ML estimates for possibly hypothetical materials (not first-principles results).

Crystal, Functional, Remark, Work of separation [J/m²]
Mo(110) on Li2CO3(001) (zabuyelite structure), ML-r2SCAN+rVV10, this method failed a lab check, 0.49
Au(111) on Ta-ended Ta2AlC(0001) (211 MAX structure), ML-r2SCAN+rVV10, this method failed a lab check, 4.26
Sn(100)/Sr-terminated SrMoO3(001) stack, ML-r2SCAN+rVV10, this method failed a lab check, 0.94
Pt(111)/CaF2(110) stack, ML-r2SCAN+rVV10, this method failed a lab check, 0.56